Output of a DFT surrogate for known or invented materials (not simulated directly)

When a-Zn$_{91}$N$_6$H$_2$B$_1$ (1.570 g/cm3) is calculated with ML-r2SCAN+rVV10 (remark: a learned potential made the glass), the energy of formation is 0.15 eV/atom.
We ran ML-r2SCAN on a (010)-oriented surface of Ag$_8$Sn$_3$Sc$_4$TiF$_{28}$ in Pm, #6 and found that its surface energy is 0.30 J/m2.